Formula; Space group; Method; Remark; Result
C3Mo2Nb2; #65; ML-r2SCAN; -; formation energy -0.33 eV/atom
amorphous Si0.46Ta0.32Al0.12Ti0.1O2.1; -; ML-r2SCAN+rVV10; a learned potential made the glass; density 4.22 g/cm³